# Predictions of a model fitted to DFT for known or invented materials (not calculations)

formula  space group  theory  polaron binding energy for electrons [meV]
Ba2Y(BO3)2Cl  P21/m  ML-r²SCAN  202
Zn2HfO4  P2/c  ML-r²SCAN  110
ErNaO₂  R3̄m  ML-r²SCAN  142
Cs₃Te₁₈Tm₁₁  C2/m  ML-r²SCAN+rVV10 and r²SCAN  25
B₂Ba₂IO₆Y  P2₁/m  ML-r²SCAN  169
Ba2Bi2O7  Imma  ML-r²SCAN  67
AgBiSeS  P63mc  ML-r²SCAN+rVV10 and r²SCAN  14
AgEuLaSeTe₂  Cmcm  ML-r²SCAN+rVV10 and r²SCAN  24
RbZrON  Pca21  ML-r²SCAN  127
N₃NbSr₂  Cmc2₁  ML-r²SCAN  96
LiPr3InGa3Te3O20  P-31c  ML-r²SCAN  124
GaI₄Sb  I4̄  ML-r²SCAN+rVV10 and r²SCAN  36
AgAs₅S₈  F4̄3m  ML-r²SCAN  25
BeNiAl4O8  P21/c  ML-r²SCAN  365
Ca₂EuO₆Sb  P2₁/m  ML-r²SCAN  216
S₂Se₅W  Cc  ML-r²SCAN+rVV10 and r²SCAN  4